At the ML-r2SCAN level, a Ca5Sb2O2(100) slab (Ima2) shows an ionization potential of 2.5 eV.